{"compound": "LiB13C2", "space_group": "Imma", "system": "Cl on C's site", "method": "ML-r2SCAN with HSE06 band edges", "remark": "further charges may be stable", "transition level above valence band (0/-1) [eV]": 1.9}
{"compound": "Cr3Ge2O7Cl3", "space_group": "R3m", "method": "ML-r2SCAN+U", "mean electron mass [electron masses]": 1.8}
{"compound": "LaNiGa3", "space_group": "I-4m2", "system": "(114) surface", "method": "ML-r2SCAN meta-GGA", "adsorption energy of H by r2SCAN [eV]": -0.5}
{"compound": "MgCd7Te8", "space_group": "F-43m", "system": "Ga on Cd's site", "method": "ML-r2SCAN+rVV10 with HSE06 band edges", "remark": "further charges may be stable", "transition level above valence band (+1/0) [eV]": 1.7}
{"compound": "a-SbTe (atomic ratio Sb:Te = 81:19)", "method": "ML-r2SCAN+rVV10", "remark": "a learned potential made the glass", "density [g/cm³]": 6.1}
{"compound": "orthorhombic lithium metaniobate", "space_group": "Pna21", "method": "ML-HSE06 hybrid DFT", "energy of formation [eV per atom]": -2.6}
{"compound": "rhombohedral CrSi6H24C9N3", "space_group": "R-3", "system": "T = 300 K", "method": "ML-r2SCAN+rVV10", "isotopically pure lattice thermal conductivity [W/(m K)]": 4}
{"compound": "Tl(0001) on Ti2N(101) (anti-rutile structure)", "method": "ML-r2SCAN+rVV10", "remark": "this method failed a lab check", "work of separation [J/m²]": 1.8}
{"compound": "cubic Ru1 Si64", "space_group": "P-43m", "method": "ML-HSE06 hybrid DFT", "estimated band gap [eV]": 0.9}
{"compound": "LiCdGaO3", "space_group": "Cmc21", "method": "ML-r2SCAN meta-GGA", "mean electron mass [electron masses]": 0.3}
{"compound": "cubic Pt1 Sn1 Te1", "space_group": "P213", "system": "(110) face, from the bulk band edges", "method": "ML-HSE06 hybrid DFT", "ionization potential [eV]": 4.9}
{"compound": "Sc6Ge2HfS6", "space_group": "Fm-3m", "method": "ML-r2SCAN meta-GGA", "shear modulus [GPa]": 62}
{"compound": "tetragonal Al6 O12 Se1 Sr4", "space_group": "I4", "method": "ML-HSE06 hybrid DFT", "estimated band gap [eV]": 4.2}
{"compound": "a-GeTe (atomic ratio Ge:Te = 46:54)", "method": "ML-r2SCAN+D3", "remark": "a learned potential made the glass", "formation energy [eV/atom]": 0.0}
{"compound": "orthorhombic Nb1 Sn1 Zn1", "space_group": "Ama2", "method": "ML-r2SCAN meta-GGA", "estimated band gap [eV]": 0.0}
{"compound": "orthorhombic TiGe2(010)/ScCr2(111) [Fd-3m]", "method": "ML-r2SCAN+rVV10", "remark": "this method failed a lab check", "work of separation [J/m²]": 3.3}
{"compound": "a-Te–Nb–B–O (18.2 at.% Te, 11.2 at.% Nb, 2.6 at.% B and 68.1 at.% O)", "method": "ML-r2SCAN+rVV10", "remark": "a learned potential made the glass", "density [g/cm³]": 5.0}
{"compound": "orthorhombic O12 S3 Sc2", "space_group": "Pna21", "system": "one sulfur and one scandium atom with their lattice sites swapped, charge: 0", "method": "ML-r2SCAN meta-GGA", "energy to exchange two nearby atoms [eV]": 4.6}
{"compound": "MoPt2Si3 contact to Si(110), with Sr segregated at the interface", "method": "ML-r2SCAN with HSE06 band edges", "remark": "this method failed a lab check", "electron barrier [eV]": 0.5}
{"compound": "rhombohedral ordered Mg0.8Hg0.2S", "space_group": "R3m", "system": "(11-23) face", "method": "ML-r2SCAN meta-GGA", "surface energy [J/m²]": 0.6}
{"compound": "rhombohedral Au1 Cs8 Ga3 In8", "space_group": "R-3c", "system": "(11-20) face", "method": "ML-r2SCAN meta-GGA", "ionization potential [eV]": 2.2}
{"compound": "Mn in the Ag matrix (T = 550 K)", "method": "ML-r2SCAN meta-GGA", "free energy of segregation to grain boundaries [eV]": 0.0}
{"compound": "Ni2Te15Pd9S", "space_group": "P31m", "system": "(21-30) surface", "method": "ML-r2SCAN+rVV10", "surface energy [J/m²]": 0.6}
{"compound": "4H-SiC/a-Ge0.9P0.1O2.05 interface", "method": "ML-r2SCAN with hybrid band edges", "remark": "a learned potential made the glass; this method failed a lab check", "electron barrier [eV]": 0.5}
{"compound": "cubic LaZn(110) on cubic Na2Se(111)", "method": "ML-r2SCAN+rVV10 with HSE06 band edges", "remark": "this method failed a lab check", "electron barrier [eV]": 0.1}
{"compound": "LaMg5Sb9Te9S11", "space_group": "Cm", "system": "(101) surface", "method": "ML-r2SCAN meta-GGA", "surface energy [J/m²]": 0.2}
{"compound": "Au", "space_group": "Fm-3m", "system": "dilute As solute", "method": "ML-r2SCAN meta-GGA", "heat of solution from its element [eV]": 0.9}
{"compound": "orthorhombic B1 K3 N2", "space_group": "Pnma", "method": "ML-HSE06 hybrid DFT", "electronic permittivity": 3.0}
{"compound": "H3IrC2Cl6", "space_group": "Pnma", "method": "ML-r2SCAN+rVV10", "mean electron mass [electron masses]": 3}
{"compound": "bcc elemental chromium", "system": "dilute solid solution of indium", "method": "ML-r2SCAN meta-GGA", "heat of solution from its element [eV]": 1.2}
{"compound": "SrPt2", "space_group": "Fd-3m", "system": "Sr and Pt on each other's sites, charge: 0", "method": "ML-r2SCAN meta-GGA", "energy to exchange two nearby atoms [eV]": 4.2}
{"compound": "PdSi2", "space_group": "Pnnm", "system": "neutral Pd vacancy, Pd-rich", "method": "ML-r2SCAN meta-GGA", "defect formation energy [eV]": 2.6}